Estimated by a model fitted to DFT

surrogate r2SCAN+rVV10 gives VSi₂(0001) (C40 type) covered by W(110) (remark: this method has passed no lab check, and failed one on pairs that react) a work of separation (WoS) of 5.4 J m⁻².

surrogate r2SCAN+rVV10 gives Fd-3m LaNi2(100) on I4/mmm Na4OI2(001) (remark: this method failed a lab check: work of separation) a work of interfacial separation of 0.4 J m⁻².

surrogate r2SCAN+rVV10 predicts that cubic AuZn(110) with a tetragonal Hf₂Si(211) overlayer has a work of interfacial separation of 3 J m⁻².

surrogate r2SCAN+rVV10 gives hexagonal SrAgP(101̄0) with a cubic SrS(100) overlayer a work of interfacial separation of 0.7 J m⁻².

surrogate r2SCAN+rVV10 gives L12 CuAu₃(110) with a cubic TaIr₃(100) overlayer a work of interfacial separation of 4.2 J m⁻².

surrogate r2SCAN+rVV10 predicts that orthorhombic Mg₂SiO₄(100) with an α-Pt₂Si(101) overlayer (remark: this method failed a lab check: work of separation) has a work of interfacial separation of 0.9 J m⁻².

surrogate r2SCAN+rVV10 predicts that cubic SrPd₂(100) with a tetragonal Y₂BiO₂(001) overlayer has a work of interfacial separation of 2.3 J m⁻².

surrogate r2SCAN+rVV10 predicts that rhombohedral AgScO₂(0001) with a cubic ScAl₃(111) overlayer (remark: this method failed a lab check: work of separation) has a work of interfacial separation of 2 J m⁻².

surrogate r2SCAN+rVV10 gives cubic MgAu(110) with a cubic LaTe(100) overlayer a work of interfacial separation of 1.3 J m⁻².

surrogate r2SCAN+rVV10 predicts that rock-salt KI(110) with a cubic CoAl(110) overlayer (remark: this method failed a lab check: work of separation) has a work of interfacial separation of 0.4 J m⁻².

surrogate r2SCAN+rVV10 predicts that tetragonal CdZnTe₂(112) [zincblende (110)] with a cubic TaN(100) overlayer (remark: this method failed a lab check: work of separation) has a work of interfacial separation of 0.8 J m⁻².

surrogate r2SCAN+rVV10 gives cubic Mg₃NF₃(100) with a hexagonal AlB₂(101̄2) overlayer (remark: this method failed a lab check: work of separation) a work of interfacial separation of 1.6 J m⁻².

surrogate r2SCAN+rVV10 gives P6/mmm YCo5(11-21) on Fm-3m SrSe(100) (remark: this method failed a lab check: work of separation) a work of interfacial separation of 1.4 J m⁻².

surrogate r2SCAN+rVV10 gives tetragonal Bi₂O₂Te(101) with a cubic BaO(100) overlayer a work of interfacial separation of 0.8 J m⁻².

surrogate r2SCAN+rVV10 predicts that β-Mo₂N(101) with a fcc Ag(111) overlayer has a work of interfacial separation of 2.8 J m⁻².

surrogate r2SCAN+rVV10 gives orthorhombic SrN₆(011) with a monoclinic CuAl(001) overlayer (remark: this method failed a lab check: work of separation) a work of interfacial separation of 0.7 J m⁻².

surrogate r2SCAN+rVV10 gives orthorhombic PdGe(101) with a L10 NbIr(110) overlayer a work of interfacial separation of 3.5 J m⁻².

surrogate r2SCAN+rVV10 gives tetragonal BaWO₄(112) with a C15 YRh₂(110) overlayer (remark: this method failed a lab check: work of separation) a work of interfacial separation of 1.2 J m⁻².

surrogate r2SCAN+rVV10 predicts that monoclinic TiS₃(001) with a tetragonal Mo₃B₂(201) overlayer (remark: this method failed a lab check: work of separation) has a work of interfacial separation of 1.9 J m⁻².

surrogate r2SCAN+rVV10 predicts that orthorhombic BiVO₄(010) with a monoclinic Bi₂O₃(010) overlayer has a work of interfacial separation of 0.5 J m⁻².

surrogate r2SCAN+rVV10 predicts that orthorhombic Ca₂Ge(001) with a hexagonal TiB₂(101̄1) overlayer (remark: this method failed a lab check: work of separation) has a work of interfacial separation of 1.8 J m⁻².

surrogate r2SCAN+rVV10 predicts that InSe(0001) (P6₃/mmc) with a β-W(100) overlayer (remark: this method failed a lab check: work of separation) has a work of interfacial separation of 1.9 J m⁻².

surrogate r2SCAN+rVV10 gives orthorhombic LaOS(111) with a hexagonal NiSb(101̄1) overlayer (remark: this method failed a lab check: work of separation) a work of interfacial separation of 1.2 J m⁻².

surrogate r2SCAN+rVV10 predicts that body-centered tetragonal In(110) with a cubic La(111) overlayer has a work of interfacial separation of 2 J m⁻².